According to ML-r2SCAN with HSE06 band edges, Ni3Ge in contact with GaSb(110) (remark: this method failed a lab check) has an electron barrier of 0.31 eV.

According to ML-r2SCAN with HSE06 band edges, ZrSi2 in contact with AlGaN2(10-10) (remark: this method failed a lab check) has an electron barrier of 1.49 eV.

According to ML-r2SCAN with HSE06 band edges, Nb3Ir in contact with InGaAs2(001) (remark: this method failed a lab check) has an electron barrier of -0.06 eV.

At the ML-r2SCAN with HSE06 band edges level, VZn3 in contact with GaN(0001) (remark: this method failed a lab check) shows an electron barrier of 0.88 eV.

According to ML-r2SCAN with HSE06 band edges, YB12 on Ge(001) (remark: this method failed a lab check) has an electron barrier of 0.49 eV.

According to ML-r2SCAN with HSE06 band edges, IrGa in contact with ZnSe(001) (remark: this method failed a lab check) has an electron barrier of 1.06 eV.

According to ML-r2SCAN with HSE06 band edges, ScPd2Ga in contact with Ge(110) (remark: this method failed a lab check) has an electron barrier of 0.45 eV.

According to ML-r2SCAN with HSE06 band edges, Pt2Si on 4H-SiC(000-1) (remark: this method failed a lab check) has an electron barrier of 1.18 eV.

According to ML-r2SCAN with HSE06 band edges, V3Pt on AlN(10-10) (remark: this method failed a lab check) has an electron barrier of 2.63 eV.

At the ML-r2SCAN with HSE06 band edges level, YNi5 in contact with GaN(10-10) (remark: this method failed a lab check) shows an electron barrier of 1.20 eV.

According to ML-r2SCAN with HSE06 band edges, Hf2Pd on Ge(001) (remark: this method failed a lab check) has an electron barrier of 0.44 eV.

At the ML-r2SCAN with HSE06 band edges level, ZrOs2 in contact with ZnTe(110) (remark: this method failed a lab check) shows an electron barrier of 0.84 eV.

At the ML-r2SCAN with HSE06 band edges level, MoNi3 on 4H-SiC(000-1) (remark: this method failed a lab check) shows an electron barrier of 1.38 eV.

According to ML-r2SCAN with HSE06 band edges, VH2 in contact with BeTe(001) (remark: this method failed a lab check) has an electron barrier of 1.67 eV.

According to ML-r2SCAN with HSE06 band edges, Ru2B3 in contact with GaP(001) (remark: this method failed a lab check) has an electron barrier of 1.17 eV.

According to ML-r2SCAN with HSE06 band edges, MgAg on β-Ga2O3(001) (remark: this method failed a lab check) has an electron barrier of 0.01 eV.

According to ML-r2SCAN with HSE06 band edges, MoAl5 in contact with diamond(110) (remark: this method failed a lab check) has an electron barrier of 4.43 eV.

According to ML-r2SCAN with HSE06 band edges, TiGa3 in contact with GaP(001) (remark: this method failed a lab check) has an electron barrier of 1.11 eV.

According to ML-r2SCAN with HSE06 band edges, CoSi2 in contact with GaN(0001) (remark: this method failed a lab check) has an electron barrier of 0.57 eV.

According to ML-r2SCAN with HSE06 band edges, WIr in contact with GaN(10-10) (remark: this method failed a lab check) has an electron barrier of 1.13 eV.

At the ML-r2SCAN with HSE06 band edges level, Dy in contact with SiGe(001) (remark: this method failed a lab check; 4f levels left out) shows an electron barrier of 0.24 eV.

At the ML-r2SCAN with HSE06 band edges level, TiNi in contact with 6H-SiC(0001) (remark: this method failed a lab check) shows an electron barrier of 0.83 eV.

According to ML-r2SCAN with HSE06 band edges, Pt2Ga3 in contact with BP(001) (remark: this method failed a lab check) has an electron barrier of 1.30 eV.

According to ML-r2SCAN with HSE06 band edges, ScAg4 in contact with GaAs(110) (remark: this method failed a lab check) has an electron barrier of 0.46 eV.